{"formula": "Y3Mo", "sg": "P4/mmm", "xc": "ML-DFT (r2SCAN)", "imaginary part of the interband dielectric function at 0.75 eV": 41.2}
{"formula": "CsRbPdO2", "sg": "R-3m", "xc": "ML-DFT (r2SCAN)", "electronic zero-frequency reflectivity R(0)": 0.107}